Estimates, from a fitted model

compound | ML-estimated lattice constant c [Å]
rhombohedral Na8CeO6 (R-3, No. 148) = 8.41
Na(AgSe)2 (I4/mmm) = 11.33
Pr6WO12 (R-3) = 10.48
hexagonal PrSnRu (P-62m, No. 189) = 4.825
CeMgPt0.4S0.6 (P-62m) = 5.91
tetragonal LiAgO (I4/mmm, No. 139) = 4.389
Te3W (P63/mmc) = 8.29
hexagonal Sc2Al3Zn6 (P-62m, No. 189) = 5.11
rhombohedral potassium germanium iodide (R3m, No. 160) = 11.91
tetragonal Ce0.87Gd0.13FeAs0.86P0.14O (P4/nmm, No. 129) = 10.53
hexagonal Sr3Sc2WO9 (P-62c, No. 190) = 8.89
hexagonal HfRu0.9Pd0.1P (P-62m, No. 189) = 4.040
Dy26Co8In9 (P4/mbm) = 6.14
tetragonal Zr5SiSb2 (I4/mcm, No. 140) = 6.18
tetragonal Sr4Tl2HgCu2O10 (I4/mmm, No. 139) = 18.32
hexagonal KNbGe3O9 (P-6c2, No. 188) = 10.03
hexagonal Ba0.26Sr0.74MnO3 (P6_3/mmc, No. 194) = 9.15
tetragonal Sr2Ti2Hg2OF2 (I4/mmm, No. 139) = 17.90
rhombohedral Mn3CoH6O10 (R-3, No. 148) = 11.67
RbYbF4 (I41/a) = 9.64
Ho3P22 (I41/amd) = 9.08
Mn2GeRh (I-4m2) = 6.29
tetragonal MnRuS4 (I4_1md, No. 109) = 7.66
hexagonal CeNaH4 (P-6, No. 174) = 5.37
tetragonal SrCa3SiN4 (I4_1/a, No. 88) = 9.66
CdCeF (P-62m) = 5.65
tetragonal Mg3Tm2Cl2O5 (I4/mmm, No. 139) = 15.16
tetragonal Zn0.86Fe0.14Cu2GeSe4 (I-42m, No. 121) = 11.49
hexagonal SmAlBr (P-62m, No. 189) = 10.93
EuCuSb2 (P4/nmm) = 10.77
P3VS6 (P6322) = 10.18
tetragonal Sr3InS4Br (I4/mcm, No. 140) = 11.42